{"compound": "monoclinic actinium lanthanum oxide (AcLa2O5)", "space_group": "C2/c, monoclinic", "system": "temperature: 300 K", "method": "ML-r2SCAN", "heat-capacity-weighted anharmonic linewidth (% of frequency)": 4.23}